According to ML-r2SCAN+rVV10, Y2BiO2(101) (I4/mmm) on PtAs2(100) (Pa-3) (remark: this method failed a lab check) has an interfacial work of separation of 1.2 J m⁻².

According to ML-r2SCAN+rVV10, amorphous Si69B25C6 at 2.280 g/cm³ (remark: a learned potential made the glass) has a per-atom formation energy of 0.3 eV atom⁻¹.

At the ML-r2SCAN meta-GGA level, Ca2 O6 Pd1 Ti1 (P21/c, #14) shows a me* of 0.6 m_0.

At the ML-r2SCAN+rVV10 level, Ba1 F1 Se2 Y1 (P4/mmm, #123) (at 300 K) shows a lattice thermal conductivity κ_pure of isotopically pure material of 2.1 W/m-K.

According to ML-HSE06 hybrid DFT, K1 P1 S4 Sn1 (P21, #4) has a static dielectric constant κ of 16.

At the ML-r2SCAN meta-GGA level, La3 Ni1 (010) (Pnma, #62) shows a r²SCAN adsorption energy of OH of -2.6 eV.

At the ML-r2SCAN with HSE06's shift level, Si0.59Hf0.41OxNy glass (N/(N+O) = 0.29) (remark: a learned potential made the glass; this method failed a lab check) shows an estimated Tauc-plot optical bandgap of 4.4 eV.

At the ML-r2SCAN with HSE06 band edges level, interstitial S in In5GaIrS8 (I-42d) (remark: further charges may be stable) shows a (0/+) charge transition level above the VBM of 0.5 eV.

At the ML-r2SCAN+rVV10 with HSE06 band edges level, the GaN(10-10) (P63mc)/Cd2GeAs4(001) (Pnma) interface shows an Ev(GaN) - Ev(Cd2GeAs4) of -1.6 eV.

At the ML-r2SCAN+rVV10 level, Au1 Ca1 La1 Te3 (110) (Cmcm, #63) (from the bulk band edges) shows an ionization energy of 5.0 eV.

According to ML-r2SCAN with HSE06 band edges, a N-for-O substitution (NO) in La6 Mo1 O12 (R-3, #148) (in the growth that favours it most) (remark: further charges may be stable) has a midgap formation energy of 2.1 eV.

At the ML-r2SCAN+rVV10 with HSE06 band edges level, the Zn2SnO4(011) (Imma) [spinel (111)]/InGaAs2(112) (P-4m2) [zincblende (110)] interface shows an Ev(Zn2SnO4) - Ev(InGaAs2) of -2.2 eV.

At the ML-HSE06 hybrid DFT level, Ge1 Mo1 O4 (111) (P-1, #2) (from the bulk band edges) shows an ionization energy of 6.4 eV.

At the ML-HSE06 hybrid DFT level, TbCrO3 (Pnma) shows a high-frequency dielectric constant of 4.7.

According to ML-r2SCAN+rVV10, Ac2 La1 O6 Rb3 (C2/m, #12) has an E_form of -2.8 eV atom⁻¹.

At the ML-HSEsol level, Al2 Au1 Rb1 Se4 (Ima2, #46) shows an estimated Eg of 3.0 eV.